Estimated by a model fitted to DFT

crystal; space group; case; functional; migration barrier [eV]
rutile SnO2; -; diffusion of the Be_Sn-V_Sn complex, q = -6; ML-estimated HSE06; 1.82
ZnO; -; diffusion of interstitial C, q = 0; estimated r2SCAN; 1.42
ZrSiO4; I41/amd; Ge migration by the interstitial mechanism, zircon-type, charge +4; ML-predicted r2SCAN; 0.99
AlN; -; diffusion of interstitial B, q = +1; surrogate r2SCAN; 1.29
InGaAs2; P-4m2; Si migration by the interstitial mechanism, ordered zinc-blende, charge -2; estimated r2SCAN; 0.77
bulk 2H-WS2; -; diffusion of interstitial Ca, q = +2; ML-estimated r2SCAN; 1.47
orthorhombic Si2N2O; -; diffusion of interstitial Ge, q = +4; estimated HSE06; 1.15
diamond-cubic C; -; diffusion of interstitial Al, q = 0; surrogate r2SCAN; 1.59
4H-SiC; -; diffusion of interstitial N, q = -3; surrogate HSE06; 2.64
CdTe; -; diffusion of interstitial Pt, q = +2; ML-predicted HSE06; 0.86
fluorite-type CoSi2; -; diffusion of the Ru_Si-V_Si complex; ML-estimated r2SCAN; 1.94
β-Ga2O3; -; diffusion of the C_O-V_O complex, q = -2; surrogate r2SCAN; 3.57